Q: What does ML-r2SCAN+rVV10 give for amorphous Ti36Hf26Zr20Si18 oxide (remark: a learned potential made the glass)?
A: The ρ is 5.4 g/cm3.

Q: What does ML-r2SCAN+rVV10 give for amorphous Ge44S31Si25 (remark: a learned potential made the glass)?
A: The ρ is 3.5 g/cm3.

Task: estimate the ML-DFT (r2SCAN) result for amorphous Ni65Ag35 (remark: a learned potential made the glass).
Answer: ρ 9.8 g/cm3

Q: What does ML-r2SCAN+rVV10 give for amorphous Sn0.65Ga0.23In0.12O1.825 (remark: a learned potential made the glass)?
A: The ρ is 6.4 g/cm3.